Machine-learning estimates, not calculations

compound, functional, remark, work of separation W_sep [J m-2]
niobium digermanide (10-10) on top of PaIr3(100), estimated r2SCAN+rVV10, -, 4.26
cobalt disilicide (110) on top of trigonal lanthanum oxide (0001), estimated r2SCAN+rVV10, this method failed a lab check: work of separation, 1.23
P63/mmc Ti(10-11) on Fm-3m Ir(111), estimated r2SCAN+rVV10, -, 6.33
Sc3InN(110) on top of thulium(0001), estimated r2SCAN+rVV10, -, 2.27